Estimates, from a fitted model

For each compound: ML-estimated modulus of compression [GPa]; ML-estimated Debye temperature [kelvins]
Zn2Fe2Te5 (zinc iron telluride), 38.9 195
Sb2Te2.7Se0.3, 37.8 170
Sb2Se2.07S0.93, 30.1 188
Zn2O3 (zinc oxide), 154 451
SmGa3Sb3P, 67 264
Sr(CoSb3)4, 91 287
Cr2BSi, 203 739
Sn(Ga3S4)2, 39.4 267
RhSBr, 31.6 209
Ba2FeIO6, 100 335
MnCo2Se3, 49.7 227
SiTe3, 17.5 149
intermetallic Nb2Al6.06Ga14.14, 84 300
FeGaB2O6 (R-3), 193 694
intermetallic Al0.8811Sn0.0089Co2, 168 459
Rb6Li2Si3F20, 27.3 266
Ta3Zn4H7O15, 88 369
Ce7N3 (cerium nitride), 59 235
Zn1.05Fe1.95O4, 175 542
N22Re, 6.5 150
K3B4.97S0.03Pt9, 149 271
Lu1.96Yb0.04O3 (Ia-3), 157 387
EuZnPO (R-3m), 77 309
PrNi4P (praseodymium nickel phosphide), 144 375
Sb3SiN4F, 60 335
LaRe9Si4 (lanthanum rhenium silicide) (I4/mcm), 248 331
FeSb (iron antimonide), 84 315
DyHAu2F10, 24.7 185
Fe2SbO5, 179 518
KCr2SbO6 (Cc), 85 445
Ca3Nb4Te3O22, 106 435
Nd2CdGe2Pd2C2, 111 285